Machine-learning estimates for materials that may not exist (not first-principles results):

When MnSnBr₂O₂F₂ (P1̄, triclinic) (T = 300 K) is calculated with ML-r2SCAN+rVV10, the lattice thermal conductivity (kL) is 4.8 W/m-K. When NaCrTiS₄ (I2₁2₁2₁, orthorhombic) (T = 300 K) is calculated with ML-r²SCAN, the lattice thermal conductivity (kL) is 2.36 W/m-K. When BaMg₂BeZn₂O₆ (Immm, orthorhombic) (T = 300 K) is calculated with ML-r²SCAN, the lattice thermal conductivity (kL) is 4.8 W/m-K. We ran ML-r2SCAN+rVV10 on CdCaMgSbAs (Cmc2₁, orthorhombic) (T = 300 K) and found that its lattice thermal conductivity (kL) is 2.05 W/m-K. When Zn₅Fe₄Rh₆S₂₀ (Fd3̄m, cubic) (T = 300 K) is calculated with ML-r²SCAN, the lattice thermal conductivity (kL) is 10.9 W/m-K. We ran ML-r²SCAN on Sc₂Ge₂Se₆ (P1̄, triclinic) (T = 300 K) and found that its lattice thermal conductivity (kL) is 3.30 W/m-K. We ran ML-r2SCAN+rVV10 on K₆MgS₄ (P6₃mc, hexagonal) (T = 300 K) and found that its lattice thermal conductivity (kL) is 1.42 W/m-K. We ran ML-r2SCAN+U on mullite-type NdMn₂O₅ (T = 300 K) and found that its lattice thermal conductivity (kL) is 12.6 W/m-K. We ran ML-r²SCAN on cadmium hydroxyfluoride (P2₁2₁2₁, orthorhombic) (T = 300 K) and found that its lattice thermal conductivity (kL) is 3.24 W/m-K. When Ra₃SrSb₂O₉ (P1̄, triclinic) (T = 300 K) is calculated with ML-r²SCAN, the lattice thermal conductivity (kL) is 0.73 W/m-K. When Na₄FeAl₃O₈ (P1, triclinic) (T = 300 K) is calculated with ML-r2SCAN+U, the lattice thermal conductivity (kL) is 4.7 W/m-K. We ran ML-r²SCAN on Pr₂Ge₂O₇ (P1, triclinic) (T = 300 K) and found that its lattice thermal conductivity (kL) is 1.90 W/m-K. When YAl₇In₂Ga₁₄As₂₄ (C2/c, monoclinic) (T = 300 K) is calculated with ML-r2SCAN+rVV10, the lattice thermal conductivity (kL) is 9.2 W/m-K. We ran ML-r²SCAN on SrRu₂Se₆ (P6₃/mcm, hexagonal) (T = 300 K) and found that its lattice thermal conductivity (kL) is 2.88 W/m-K. We ran ML-r2SCAN+U on NiFeHf₂O₆ (P4₂/nmc, tetragonal) (T = 300 K) and found that its lattice thermal conductivity (kL) is 4.2 W/m-K. When ZrZn₈Se₄S₆ (P2/c, monoclinic) (T = 300 K) is calculated with ML-r²SCAN, the lattice thermal conductivity (kL) is 4.2 W/m-K.